1. V2AlC(10-10) [P63/mmc]/B(10-11) [R-3m] contact: ML-r²SCAN+rVV10 with HSE06 band edges (remark: this method failed a lab check) φ_Bn 1.35 eV
2. NiAl(110) [Pm-3m]/CuI(110) [F-43m] contact: ML-r²SCAN+rVV10 with HSE06 band edges (remark: this method failed a lab check) φ_Bn 1.66 eV
3. P63/mmc Ti(0001) on Fm-3m Na2O(111): ML-r²SCAN+rVV10 with HSE06 band edges (remark: this method failed a lab check) φ_Bn 2.30 eV
4. NbSe2(0001) [P63/mmc]/Te(10-10) [P3121] contact: ML-r²SCAN+rVV10 with HSE06 band edges (remark: this method failed a lab check) φ_Bn 0.57 eV
5. TiGa3(112) [I4/mmm]/Te(10-10) [P3121] contact: ML-r²SCAN+rVV10 with HSE06 band edges (remark: this method failed a lab check) φ_Bn 0.30 eV
6. SiTe2(0001) [P-3m1]/LiH(100) [Fm-3m] contact: ML-r²SCAN+rVV10 with HSE06 band edges (remark: this method failed a lab check) φ_Bn 3.48 eV
7. Nb5B6(010) [Cmmm]/AlP(110) [F-43m] contact: ML-r²SCAN+rVV10 with HSE06 band edges (remark: this method failed a lab check) φ_Bn 0.84 eV
8. Fd-3m YPt2(110) on P-1 HfZrO4(001) [baddeleyite (001)]: ML-r²SCAN+rVV10 with HSE06 band edges (remark: this method failed a lab check) φ_Bn 1.34 eV
9. Zr5Te6(10-11) [P-3m1]/MgV2O6(001) [C2/m] contact: ML-r²SCAN+rVV10 with HSE06 band edges (remark: this method failed a lab check) φ_Bn 0.49 eV
10. P63/mmc Tb(0001) on Pm-3m BaSnO3(100): ML-r²SCAN+rVV10 with HSE06 band edges (remark: this method failed a lab check; 4f levels left out) φ_Bn -0.92 eV
11. Fm-3m ScSb(100) on R-3m CuAlO2(01-12): ML-r²SCAN+rVV10 with HSE06 band edges (remark: this method failed a lab check) φ_Bn 1.33 eV
12. I4/mmm In(101) on F-43m GaAs(111)A, fit 3: ML-r²SCAN+rVV10 with HSE06 band edges (remark: this method failed a lab check) φ_Bn 0.82 eV
13. NbSi2(10-10) [P6222]/SrSnO3(010) [Pnma] contact: ML-r²SCAN+rVV10 with HSE06 band edges (remark: this method failed a lab check) φ_Bn 0.14 eV
14. IrO2(100) [P42/mnm]/CaCd2As2(0001) [P-3m1] contact: ML-r²SCAN+rVV10 with HSE06 band edges (remark: this method failed a lab check) φ_Bn 0.65 eV
15. TiIr3(100) [Pm-3m]/CaO(100) [Fm-3m] contact: ML-r²SCAN+rVV10 with HSE06 band edges (remark: this method failed a lab check) φ_Bn 1.95 eV
16. TiGa3(112) [I4/mmm]/Gd3BiO3(100) [C2/m] contact: ML-r²SCAN+rVV10 with HSE06 band edges (remark: this method failed a lab check; 4f levels left out) φ_Bn 0.94 eV